ML-r2SCAN with HSE06 band edges predicts that an Ir$_{Ge}$ center in SrGeSeO$_6$ (space group #149) (remark: further charges may be stable) has a charge-state transition level (1-/0) referenced to the VBM of 3.93 eV.
ML-HSE06 with spin–orbit coupling predicts that AlAs0.25Sb0.75/AlAs0.4375Sb0.5625 on GaSb(001) (remark: this method failed a lab check) has a VBO (AlAs$_{0.25}$Sb$_{0.75}$ − AlAs$_{0.4375}$Sb$_{0.5625}$) of 0.06 eV.
ML-DFT (r2SCAN) predicts that Mg$_4$SnB$_2$ (space group #164) has a ρ(300 K) of 12.8 μΩ-cm.
ML-r2SCAN+rVV10 gives W$_8$Si$_{92}$ glass (ρ = 2.402 g/cm³) (remark: a learned potential made the glass) an elastic modulus of 126 GPa.
ML-DFT (r2SCAN) predicts that the SrAu$_2$O$_4$ (010) surface (space group #15) has an IP of 5.32 eV.
ML-DD-RSH-CAM gives an In$_{Cd}$ center in Hg$_2$CdZnS$_4$ (space group #121) (remark: further charges may be stable) a charge-state transition level (0/1+) referenced to the VBM of 1.78 eV.
ML-r2SCAN and HSE06 predicts that La$_3$FeAlSe$_7$ (space group #173) has a high-frequency dielectric constant of 6.78.
ML-hybrid DFT (HSE06) gives GdBr2Cl (space group C2/m) an estimated bandgap energy of 4.97 eV.
ML-r2SCAN+rVV10 gives the AsTe$_2$ (10$\bar{1}$) surface (space group #4) (from the bulk band edges) an IP of 4.87 eV.
ML-r2SCAN+rVV10 with HSE06 band edges gives the NiSi$_2$(111)/monolayer SnSe contact (remark: this method failed a lab check) an electron barrier height of 0.82 eV.
ML-HSE06 with spin–orbit coupling predicts that the InP$_{1-x}$Sb$_x$ (x = 0.5)/In$_x$Ga$_{1-x}$Sb (x = 0.5625) heterojunction, pseudomorphic on GaSb(110) (remark: this method failed a lab check) has a CBO (In$_{0.5625}$Ga$_{0.4375}$Sb − InP$_{0.5}$Sb$_{0.5}$) of 0.32 eV.
ML-DFT (r2SCAN) predicts that the Sr$_2$MgZn$_2$ (10$\bar{1}$2) surface (space group #143) has a surface energy of 0.60 J/m².
ML-hybrid DFT (HSE06) gives Mg$_3$ZnCdCu$_3$O$_8$ (space group #19) a high-frequency dielectric constant of 4.27.
ML-r2SCAN+rVV10 predicts that amorphous Ge41Mg10Te49 (remark: a learned potential made the glass) has a volumetric mass density of 5.28 g/cc.
ML-r2SCAN+rVV10 gives Cs$_2$Rb$_2$ZnBi$_2$ (space group #166) (for T = 300 K) an isotopically pure lattice thermal conductivity of 0.49 W/(m·K).
ML-r2SCAN+rVV10 predicts that P$\bar{3}$m1 La$_2$O$_2$Se(01$\bar{1}$1)/Fm$\bar{3}$m NaI(100) (remark: this method failed a lab check) has an interfacial work of separation of 0.43 J/m².
ML-r2SCAN+rVV10 predicts that BiCd2AlO6 (space group P21/c) has an effective mass of electrons of 0.263 mₑ.
ML-DFT (r2SCAN) predicts that YAg$_3$B$_2$O$_6$ (space group #2) has a static ε$_r$ of 10.1.
ML-r2SCAN+rVV10 with HSE06 band edges gives Pnma Sb$_2$Se$_3$(100) on top of P$\bar{3}$m1 Ba$_5$Ta$_4$O$_{15}$(0001) a VBO (Sb$_2$Se$_3$ − Ba$_5$Ta$_4$O$_{15}$) of 0.98 eV.
ML-DD-RSH-CAM gives Mg on Sc's site in ScSbSe3 (space group P21/m) (remark: further charges may be stable) a charge-state transition level (1-/0) referenced to the VBM of 0.00 eV.
ML-hybrid DFT (HSE06) gives a Va$_{N}$ center in Ta(CN$_2$)N (space group #12) (remark: further charges may be stable) a charge-state transition level (0/1+) referenced to the VBM of 2.16 eV.
ML-DFT (r2SCAN) gives Si$_{0.61}$Sc$_{0.31}$Y$_{0.08}$O$_{1.498}$N$_{0.204}$ glass (remark: a learned potential made the glass) an estimated band gap including tail states of 3.65 eV.
ML-r2SCAN+rVV10 with HSE06 band edges gives monolayer MoSi2N4 on Ta(110) (remark: this method failed a lab check) an electron barrier height of 0.61 eV.
ML-DFT (r2SCAN) predicts that the dilute limit of Nb doping in Ti (space group #191) has a solution enthalpy referenced to the pure solute element of 0.39 eV.
ML-r2SCAN+rVV10 gives the VN(100)/monolayer SnO contact an unrelaxed work of separation W$_{sep}$ of 0.56 J/m².
ML-hybrid DFT (HSE06) gives a Rb$_{Sr}$ center in cubic Sr$_2$MgWO$_6$ (remark: further charges may be stable) a charge-state transition level (0/1+) referenced to the VBM of 0.49 eV.
ML-r2SCAN+U predicts that the BaV$_3$O$_8$ (10$\bar{1}$) surface (space group #11) has an IP of 6.13 eV.
ML-r2SCAN+rVV10 predicts that CuPd(110) deposited on TiSi$_2$(001) (C54 structure) (remark: this method failed a lab check) has an interfacial work of separation of 3.85 J/m².
ML-r2SCAN+rVV10 gives Pm$\bar{3}$m SrMnO$_3$(100)/R$\bar{3}$c Al$_2$O$_3$(01$\bar{1}$2), coincidence cell 3 (remark: this method failed a lab check) an interfacial work of separation of 2.52 J/m².
ML-r2SCAN with HSE06 band edges gives a Va$_{P}$ center in TlGaP$_2$ (space group #160) (remark: further charges may be stable) a charge-state transition level (1-/0) referenced to the VBM of 0.45 eV.
ML-DFT (r2SCAN) predicts that BaCoPb$_3$ (space group #107) has an incompressibility of 44.9 GPa.
ML-DFT (r2SCAN) predicts that a Ti$_2$Pd/Si(001) stack, with H segregated at the interface has an interfacial energy per unit area (γ$_{int}$) of 0.07 J/m².